Predictions of a model fitted to DFT for real and hypothetical materials (not first-principles results)

1. monoclinic CrB2IrO8 (space group C2/c), temperature: 300: ML-r2SCAN Tr(κ_L)/3 of the isotopically pure material at 300 K (BTE, r2SCAN functional) 19.6 W/m·K
2. cubic Hf3Ni3P4 (space group I-43d): ML-r2SCAN Tr(κ_L)/3 of the isotopically pure material at 300 K (BTE, r2SCAN functional) 5.3 W/m·K